Surrogate-model predictions

| Crystal | Space group | Case | Method | Remark | Result |
|---|---|---|---|---|---|
| HfZrO₄ (HZO) | Pc | complex of Zr-site Mn and Zr-site Zn (MnZr–ZnZr), ordered mixed crystal | ML-estimated HSE06 | - | E_b (energy released on pairing) for Fermi level at the conduction band minimum -0.85 eV |
| θ-aluminum oxide | C2/m | F interstitial migration, singly positive | ML-r²SCAN | - | migration barrier 1.35 eV |
| Si₂N₂O (disilicon dinitride oxide) | Cmc2₁ | complex of Si-site Ag and N-site F (AgSi–FN) | ML-estimated HSE06 | shallow levels aren't counted | transition level ε(+1/0) measured from the VBM 1.6 eV |
| TiO2 | P42/mnm | Mn migration by the interstitial mechanism, rutile, charge +2 | ML-estimated r²SCAN | - | migration barrier 1.08 eV |
| Si (silicon) | - | complex of a substitutional Ba dopant and the Cl interstitial (Ba_Si–Clᵢ) | ML-predicted HSE06 | - | E_b (energy released on pairing) for Ba_Si• + Clᵢ• -> (Ba_Si–Clᵢ)•• 0.85 eV |
| cuprite copper(I) oxide | Pn-3m | S interstitial migration, doubly positive | ML-predicted HSE06 | - | migration barrier 0.98 eV |
| 4H-silicon carbide | P6₃mc | Co interstitial migration, doubly positive | surrogate HSE06 | - | migration barrier 2.41 eV |
| ZnO (zinc(II) oxide) | - | complex of the H interstitial and a Zn interstitial (Hᵢ–Znᵢ) | surrogate HSE06 | - | E_b (energy released on pairing) for Hᵢ• + Znᵢ•• + 2 e⁻ -> (Hᵢ–Znᵢ)• -0.23 eV |
| monoclinic HfO2 | P21/c | Nb on Hf's site next to W on Hf's site | ML-predicted HSE06 | - | E_b (energy released on pairing) for Fermi level at the host's own trapped hole's level -0.23 eV |
| AlN (aluminum nitride) | - | complex of N-site As and Al-site C (AsN–CAl) | ML-estimated HSE06 | shallow levels aren't counted | transition level ε(-2/-3) measured from the VBM 5.02 eV |
| GaAs (gallium(III) arsenide) | - | Ta interstitial migration, net charge 0 | estimated r²SCAN | - | migration barrier 1.64 eV |
| ZrO2 | P42/nmc | Ru migration by the interstitial mechanism, tetragonal, charge +2 | ML-HSE06 | - | migration barrier 2.73 eV |
| beta-silicon nitride | - | complex of Si-site Li and Si-site Ta (LiSi–TaSi) | ML-estimated HSE06 | shallow levels aren't counted | transition level ε(+1/0) measured down from the CBM 5.48 eV |
| A-lanthana | - | complex of La-site Si and the N interstitial (Si_La–Nᵢ) | estimated HSE06 | shallow levels aren't counted | transition level ε(+2/0) measured from the VBM 2.44 eV |
| hexagonal germania | - | complex of Ge-site Al and Ge-site Sc (AlGe–ScGe) | estimated HSE06 | - | E_b (energy released on pairing) for Al_Ge× + Sc_Ge× -> (Al_Ge–Sc_Ge)× 0.91 eV |
| GaN (gallium(III) nitride) | - | complex of Ga-site Ge and Ga-site Nb (GeGa–NbGa) | surrogate HSE06 | - | E_b (energy released on pairing) for Ge_Ga• + Nb_Ga× -> (Ge_Ga–Nb_Ga)• 0.08 eV |
| zircon-type hafnium orthosilicate | - | complex of Hf-site Ba and Hf-site Sb (BaHf–SbHf) | estimated HSE06 | shallow levels aren't counted | transition level ε(+2/+1) measured from the VBM 0.19 eV |
| InP (indium(III) phosphide) | - | Sr interstitial migration, doubly positive | ML-r²SCAN | - | migration barrier 1.34 eV |
| C | Fd-3m | Be on C's site next to Hf on C's site | estimated HSE06 | - | E_b (energy released on pairing) for Be_C′ + Hf_C× -> (Be_C–Hf_C)′ 2.03 eV |
| ZnTe (zinc telluride) | - | Si interstitial migration, doubly positive | ML-predicted r²SCAN | - | migration barrier 0.7 eV |
| ZnSe (zinc(II) selenide) | - | C interstitial migration, doubly negative | surrogate HSE06 | - | migration barrier 1.18 eV |
| InGaZnO4 | P2/m | Cd on Zn's site next to Ti on Ga's site, an ordered alloy | ML-HSE06 | - | E_b (energy released on pairing) for Cd_Zn× + Ti_Ga• -> (Cd_Zn–Ti_Ga)• 0.11 eV |
| BN | F-43m | Pt migration by the interstitial mechanism, zinc-blende, charge +2 | ML-HSE06 | - | migration barrier 2.2 eV |
| GaP (gallium(III) phosphide) | - | Ga-vacancy-assisted migration of Ga-site W, net charge 0 | ML-estimated r²SCAN | - | migration barrier 2.34 eV |
| alpha-quartz silicon dioxide | P3₂21 | complex of Si-site Sr and the H interstitial (Sr_Si–Hᵢ) | estimated HSE06 | - | E_b (energy released on pairing) for Fermi level in the middle of the gap 3.8 eV |
| bixbyite indium(III) oxide | Ia-3 | complex of the Cr interstitial and the H interstitial (Crᵢ–Hᵢ) | estimated HSE06 | - | E_b (energy released on pairing) for neutral defects 0.4 eV |
| 2H-MoS2 | P63/mmc | Ga on Mo's site next to Te on S's site | ML-predicted HSE06 | shallow levels aren't counted | transition level ε(-2/-3) measured down from the CBM 0.29 eV |
| diamond-cubic Ge | Fd-3m | Zn on Ge's site next to interstitial Cr | ML-predicted HSE06 | shallow levels aren't counted | transition level ε(0/-1) measured from the VBM 0.72 eV |
| β-Ga2O3 | C2/m | C on Ga's site next to Hf on Ga's site | ML-HSE06 | - | E_b (energy released on pairing) for neutral defects 0.39 eV |
| 2H-tungsten diselenide | P6₃/mmc | complex of W-site Be and W-site Mo (BeW–MoW) | estimated HSE06 | - | E_b (energy released on pairing) for Be_W′′ + Mo_W× -> (Be_W–Mo_W)′′ -0.09 eV |
| fluorite-type calcium fluoride | Fm-3m | Br interstitial migration, singly negative | ML-predicted r²SCAN | - | migration barrier 0.86 eV |
| SnO | P4/nmm | S migration by the vacancy mechanism, tetragonal, on O's site, paired with a vacancy of O, charge +2 | surrogate r²SCAN | - | migration barrier 1.49 eV |